Output of a DFT surrogate for known or invented materials.

ML-r²SCAN run on rhombohedral O₄Au₃Bi [R3̄m] finished: modulus of rigidity (G) = 19.4 GPa
ML-r2SCAN+rVV10 with HSE06 band edges run on R-3m Sr2NBr(0001) on Fm-3m CaSe(100) finished: VBO (Sr₂NBr − CaSe) = -0.78 eV
ML-r2SCAN+rVV10 run on NbN (100)/single-layer PdSe₂ contact finished: ideal work of separation (unrelaxed) = 2.61 J/m2
ML-r2SCAN+rVV10 run on Si₀.₆₈Al₀.₃₂O₁.₄₃N₀.₂₇ glass (remark: a learned potential made the glass) finished: density ρ = 2.59 g/cc
ML-r²SCAN run on monoclinic Zn₃₂MnCa₃S₁₆O₂₁ [C2] finished: bulk modulus B = 100 GPa
ML-HSE06 run on orthorhombic K₃MoOS₄H [Pmn2₁] finished: high-frequency dielectric constant = 3.42
ML-G0W0 with spin-orbit coupling run on cubic Lu₂Ge₂O₇ (lutetium pyrogermanate) [Fd3̄m] finished: predicted Eg = 5.88 eV
ML-r²SCAN run on Zr-doped Ti at 400 K finished: free energy of grain boundary segregation = -0.17 eV
ML-r²SCAN run on Zr19B4C6N9 [P3m1] finished: electrical resistivity at 300 K = 35.2 μΩ-cm
ML-r2SCAN+rVV10 run on TiN (100)/single-layer HfSe₂ contact finished: ideal work of separation (unrelaxed) = 0.90 J/m2
an ML model of a learned potential run on S₆₂Sb₂₅Si₁₃ glass finished: density ρ = 3.08 g/cc
ML-r2SCAN+rVV10 run on orthorhombic VSm₂ (1 0 0) surface [Cmcm] finished: WF = 2.92 eV